Rough figures, taken from calculations and perturbed at random.

With exchange and correlation described by approximate DFT-r2SCAN, the metastable (1−/2−) thermodynamic transition level above the valence band edge for H in an interstitial position neighboring a Mg atom occupying a B lattice site in BN (F4̄3m) is 3.3 eV.
The max. ETS over solute jumps for vacancy-assisted diffusion of substitutional Sb on As sites in ordered zinc-blende InGaAs₂ (1+ charge state), according to approximate DFT-HSE06, is 2.2 eV.
For a WSeTe/phosphorene heterobilayer, the conduction band offset Ec(top layer) − Ec(bottom layer) expected from approximate r²SCAN+rVV10 with HSE06 band edges is about 0.0 eV.
Density functional theory with approximate DFT-r2SCAN puts the upper bound on the migration barrier in the (0 1 0) plane for Crᵢ migration in polar orthorhombic HfO₂ (neutral charge state, unpaired electrons: 2) (remark: If the spin changes on the way, to 4 unpaired electrons, the barrier in r2SCAN could be as low as 1.75 eV; If the spin changes on the way, to 4 unpaired electrons, the barrier in HSE06 could be as low as 1.60 eV) at 2.68 eV.
For a system consisting of Se in place of Ge or Si at the interface of Ge on Si0.25Ge0.75(001) (0.79×10¹⁴ per cm²) (remark: the alloy is an ordered stand-in), the approximate DFT-r2SCAN segregation energy relative to bulk germanium is about -0.02 eV.
With the approximate PBE0 functional, the (3+/2+) thermodynamic transition level above the valence band edge for C on O's site next to Nb on Hf's site in monoclinic HfO2 (P21/c) works out to about 3.0 eV.
System: Ta migration by the vacancy mechanism in Ag (Fm-3m, fcc, on Ag's site, paired with a vacancy of Ag) (remark: The lowest form has the vacancy as far from the guest as the definition allows, so they may repel, and be kept together only by the definition); functional: approximate DFT-r2SCAN; Eb(sol–vac) (attraction positive): about 0.00 eV.
If approximate DFT-r2SCAN is used for N in an interstitial position neighboring N in an interstitial position in baddeleyite-type HfO₂ (remark: N_i can rearrange into a lower defect), the resulting association energy for Nᵢ′ + Nᵢ× ⇌ (Nᵢ-Nᵢ)′ (positive = bound) is about 2.3 eV.
Approximate DFT-r2SCAN | bismuth replacing germanium or silicon at the interface between the Ge layer and the Si₀.₂₅Ge₀.₇₅(001) substrate (1.59×10¹⁴ per cm²) (remark: the alloy is an ordered stand-in) | energy of segregation to the interface from within Si₀.₂₅Ge₀.₇₅ | 0.01 eV
Result for a Si atom occupying an Y lattice site neighboring a Ge atom occupying an Y lattice site in C-type Y₂O₃, approximate DFT-r2SCAN level, (2+/0) thermodynamic transition level above the valence band edge: about 2.5 eV.
In the case of substitutional Zn on Ge or Si sites at the Si₀.₅Ge₀.₅/Si(110) interface (1.19×10¹⁴ per cm²) (remark: the alloy is an ordered stand-in), the energy of segregation to the interface from within Si₀.₅Ge₀.₅ from approximate DFT-HSE06 is about 0.03 eV.
The value we adopt for the approximate PBE0 (1+/0) thermodynamic transition level above the valence band edge of a C atom occupying a Si lattice site neighboring a B atom occupying a Si lattice site in quartz (SiO₂) (P3₂21) (remark: the host may rearrange around B_Si–C_Si(+1)) is about 1.51 eV.
The approximate DFT-r2SCAN functional places the energy of segregation to the interface from within InP for the B-for-Al or B-for-In substitution at the heterointerface of In₀.₅Al₀.₅As on (001)-oriented InP (0.72×10¹⁴ per cm²) at about -0.06 eV.
This section concerns H_i at the AlAs/GaAs(001) heterointerface (1.56×10¹⁴ per cm²) (remark: a nearly equal site gives another shift), whose energy of segregation to the interface from within GaAs in approximate DFT-HSE06 is about -0.02 eV.
For the BaPd(010) (Cmcm)/4H SiC(0001)A contact (remark: this method failed a lab check: a barrier's change between two metals on one substrate), the p-type Schottky barrier at the approximate r²SCAN+rVV10 with HSE06 band edges level of theory is about 1.4 eV.
With exchange and correlation described by approximate DFT-r2SCAN, the strongest segregation energy for I in Au at 900 K is -0.97 eV.
As for a Ta atom occupying a Hf lattice site neighboring a La atom occupying a Zr lattice site in HfZrO₄ (Pc, an ordered alloy) (remark: the host may rearrange around La_Zr–Ta_Hf(+2)), the (2+/1+) thermodynamic transition level above the valence band edge with approximate DFT-HSE06 comes out at 0.7 eV.
With exchange and correlation described by approximate DFT-r2SCAN, the migration barrier for 3D diffusion for Brᵢ migration in zinc-blende ZnS (1- charge state) is about 0.29 eV.
